Crystal	Symmetry	Case	Theory	Remark	Result
Zn2Ge3O8	P4332	(210) surface, from the bulk band edges	ML-HSE06	-	ionisation energy 8.6 eV
hexagonal Sr2CaLa2Zr3O12	P6_322, #182	-	ML-r2SCAN	-	shear modulus 68 GPa
non-crystalline Si32.17Ta1O66.83	-	-	an ML model of a learned potential	-	volumetric mass density 2.3 g/cm³
CaS (100) (Fm-3m)/TbN (100) (Fm-3m) junction, coincidence cell 2	-	-	ML-r2SCAN+rVV10 with HSE06 band edges	4f levels left out	hole barrier from CaS into TbN -1.5 eV
Sm/GaN (000-1)	-	-	ML-r2SCAN	-	interfacial energy σ -2.0 J/m²
monoclinic Ca2Pu3Sc3Sn20Ir	C2/m, #12	-	ML-r2SCAN	-	estimated electronic band gap 0.0 eV
tetragonal Ti26N35(2 2 1) surface	P4/mmm, #123	-	ML-r2SCAN	-	work function Φ 4.7 eV
PdTe2/ML GeSe contact	-	-	ML-r2SCAN+rVV10 with HSE06 band edges	this method failed a lab check	n-type Schottky barrier height 1.3 eV
tetragonal Cs2PdCl4	P4/mmm, #123	-	ML-r2SCAN+rVV10	without LO-TO splitting	maximum zone-center phonon frequency (no LO-TO splitting) 325 cm^-1
trigonal Rb3CaMg2F9	P-3m1, #164	-	ML-r2SCAN	-	K0 65 GPa
tetragonal LuVO4	I4_1/a, #88	silicon replacing vanadium	ML-HSE06	further charges may be stable	donor level (1+/0) above Ev 0.6 eV
interface of ZnSe with Al0.6875Ga0.3125As0.5625P0.4375 grown on In0.5Ga0.5As(001)	-	-	ML-HSE06 + SOC	this method failed a lab check	electron barrier from ZnSe into Al0.6875Ga0.3125As0.5625P0.4375 0.0 eV